Calculated results with some random noise added

diamond cubic elemental silicon in Fd-3m, cubic, pair made of a gallium substitutional and a zinc substitutional (Ga<sub>Si</sub>–Zn<sub>Si</sub>)
functional: approximate HSE
binding energy (positive if they attract) (Fermi level at mid-gap): 0.27 eV

wurtzite gallium mononitride in P6<sub>3</sub>mc, hexagonal, pair made of an arsenic-on-nitrogen substitution and a vacancy on the gallium sublattice (As<sub>N</sub>–V<sub>Ga</sub>)
functional: approximate HSE
remark: As_N–v_Ga(0) can rearrange into a lower defect; As_N–v_Ga can rearrange into a lower defect
binding energy (positive if they attract) (As_N(0) + v_Ga(0) → As_N–v_Ga(0)): 3.74 eV

α-quartz silicon(IV) oxide, pair made of a tin-on-silicon substitution and copper in an interstitial position (Sn<sub>Si</sub>–Cu<sub>i</sub>)
functional: approximate HSE
binding energy (positive if they attract) (Fermi level at mid-gap): 0.16 eV

monoclinic hafnium(IV) oxide, pair made of a carbon-on-oxygen substitution and an indium-on-hafnium substitution (C<sub>O</sub>–In<sub>Hf</sub>)
functional: approximate HSE
binding energy (positive if they attract) (C_O(-2) + In_Hf(-1) → C_O–In_Hf(-3)): 0.01 eV